| Crystal | Space group | Functional | Remark | Result |
|---|---|---|---|---|
| Nb-Al-W-O glass (cation ratio Nb:Al:W = 54:24:22) | - | ML-r²SCAN with HSE06's shift | a learned potential made the glass; this method failed a lab check | estimated Tauc gap energy E$_T$ 4.16 eV |
| AgZn$_2$O(BO$_3$) | P1 | ML-r²SCAN+rVV10 | - | effective mass of a hole (m*$_h$) 3.6 m₀ |